Surrogate-model predictions

## K(110) on Si2N2O(010) (sinoite structure)
ML-estimated r2SCAN+rVV10 results
remark: this method failed its lab check
work of separation: 1.21 J/m²

## Imm2 Cu2SnTe3(010) on I4/mmm Ba2PbO4(112)
ML-estimated r2SCAN+rVV10 results
remark: this method failed a lab check: work of separation
work of separation: 0.72 J/m²

## VRh<sub>3</sub>(100) [Pm-3m] with a Nb<sub>5</sub>Ge<sub>3</sub>(110) [I4/mcm] overlayer
ML-estimated r2SCAN+rVV10 results
work of separation: 4.75 J/m²

## CuAl<sub>2</sub>(110) [I4/mcm] with a Ta<sub>2</sub>C(0001) [P-3m1] overlayer
ML-estimated r2SCAN+rVV10 results
work of separation: 4.06 J/m²

## PdCu<sub>3</sub>(111) [Pm-3m] with a HfTe<sub>2</sub>(0001) [P-3m1] overlayer
ML-estimated r2SCAN+rVV10 results
work of separation: 1.13 J/m²

## ZrTe(11-20) [P-6m2] with a Pd<sub>3</sub>Te<sub>2</sub>(110) [Cmcm] overlayer
ML-estimated r2SCAN+rVV10 results
work of separation: 1.99 J/m²

## Co(100) [Fm-3m] with a Hf<sub>5</sub>Si<sub>3</sub>(0001) [P6<sub>3</sub>/mcm] overlayer
ML-estimated r2SCAN+rVV10 results
work of separation: 4.34 J/m²

## P63/mmc Ti2GaN(0001) on Pm-3n Nb3Sn(110)
ML-estimated r2SCAN+rVV10 results
work of separation: 4.1 J/m²

## LaRhO<sub>3</sub>(100) [Pnma] with a MgAl<sub>2</sub>O<sub>4</sub>(110) [Fd-3m] overlayer
ML-estimated r2SCAN+rVV10 results
work of separation: 3.25 J/m²

## Ba<sub>2</sub>SnO<sub>4</sub>(001) [I4/mmm] with a TaN(11-20) [P-62m] overlayer
ML-estimated r2SCAN+rVV10 results
remark: this method failed a lab check: work of separation
work of separation: 0.63 J/m²

## LaBr<sub>3</sub>(11-20) [P6<sub>3</sub>/m] with a Ca<sub>4</sub>Sb<sub>2</sub>O(001) [I4/mmm] overlayer
ML-estimated r2SCAN+rVV10 results
work of separation: 0.33 J/m²

## LaYO<sub>3</sub>(100) [Pnma] with a Ba<sub>2</sub>CaWO<sub>6</sub>(112) [I4/m] overlayer
ML-estimated r2SCAN+rVV10 results
work of separation: 2.29 J/m²

## Y<sub>6</sub>WO<sub>12</sub>(10-11) [R-3] with a GaF<sub>3</sub>(0001) [R-3c] overlayer
ML-estimated r2SCAN+rVV10 results
work of separation: 1.37 J/m²

## Re(10-11) [P6<sub>3</sub>/mmc] with a TbMg(100) [Pm-3m] overlayer
ML-estimated r2SCAN+rVV10 results
work of separation: 3.72 J/m²

## Na<sub>3</sub>AgO<sub>2</sub>(110) [Ibam] with a Pt<sub>2</sub>Si(100) [I4/mmm] overlayer
ML-estimated r2SCAN+rVV10 results
remark: this method failed a lab check: work of separation
work of separation: 1.47 J/m²

## LiZn(100) [Fd-3m] with a Hf<sub>5</sub>Te<sub>4</sub>(110) [I4/m] overlayer
ML-estimated r2SCAN+rVV10 results
work of separation: 0.97 J/m²

## CaPdF<sub>6</sub>(01-12) [R-3] with a BaZnF<sub>4</sub>(110) [Cmc2<sub>1</sub>] overlayer
ML-estimated r2SCAN+rVV10 results
work of separation: 0.59 J/m²

## AlInP<sub>2</sub>(001) [P-4m2] [zincblende (100)] with a NbIr<sub>3</sub>(110) [Pm-3m] overlayer
ML-estimated r2SCAN+rVV10 results
remark: this method failed a lab check: work of separation
work of separation: 2.92 J/m²

## V<sub>6</sub>Si<sub>5</sub>(110) [Ibam] with a TaGe<sub>2</sub>(0001) [P6<sub>2</sub>22] overlayer
ML-estimated r2SCAN+rVV10 results
work of separation: 3.4 J/m²

## Dy<sub>2</sub>O<sub>3</sub>(110) [Ia-3] with a MgTiO<sub>3</sub>(10-14) [R-3] overlayer
ML-estimated r2SCAN+rVV10 results
work of separation: 1.94 J/m²

## In(101) [I4/mmm] with a TmTl(100) [Pm-3m] overlayer
ML-estimated r2SCAN+rVV10 results
work of separation: 2.09 J/m²

## ThO<sub>2</sub>(110) [Fm-3m] with a Co<sub>2</sub>AlSi<sub>2</sub>(01-11) [P-3m1] overlayer
ML-estimated r2SCAN+rVV10 results
remark: this method failed a lab check: work of separation
work of separation: 1.2 J/m²

## R-3m PtTe(0001) on Cmcm AgCuS(001)
ML-estimated r2SCAN+rVV10 results
remark: this method failed a lab check: work of separation
work of separation: 0.7 J/m²

## TiSe<sub>2</sub>(0001) [P-3m1] with a TaB<sub>2</sub>(10-11) [P6/mmm] overlayer
ML-estimated r2SCAN+rVV10 results
work of separation: 0.68 J/m²

## TaAs(103) [I4<sub>1</sub>md] with a Cd(10-10) [P6<sub>3</sub>/mmc] overlayer
ML-estimated r2SCAN+rVV10 results
work of separation: 1.16 J/m²

## YSi(111) [Cmcm] with a LaSb(100) [Fm-3m] overlayer
ML-estimated r2SCAN+rVV10 results
work of separation: 1.33 J/m²

## I222 Ag2BaSnSe4(010) on P63/mmc LaSeF(0001)
ML-estimated r2SCAN+rVV10 results
work of separation: 0.64 J/m²

## Pt(110) [Fm-3m] with a NbGa<sub>3</sub>(112) [I4/mmm] overlayer
ML-estimated r2SCAN+rVV10 results
work of separation: 4.36 J/m²

## Zr(0001) [P6<sub>3</sub>/mmc] with an Au(110) [Fm-3m] overlayer
ML-estimated r2SCAN+rVV10 results
work of separation: 3.98 J/m²

## BaTe<sub>3</sub>(100) [P-42<sub>1</sub>m] with a TaNi<sub>2</sub>(110) [I4/mmm] overlayer
ML-estimated r2SCAN+rVV10 results
remark: this method failed a lab check: work of separation
work of separation: 2.6 J/m²

## Pm-3m TmAu(100) on I-42m Zr3GeO8(001)
ML-estimated r2SCAN+rVV10 results
remark: this method failed a lab check: work of separation
work of separation: 3.31 J/m²

## BaPbO<sub>3</sub>(100) [Imma] with a Ni(111) [Fm-3m] overlayer
ML-estimated r2SCAN+rVV10 results
remark: this method failed a lab check: work of separation
work of separation: 2.89 J/m²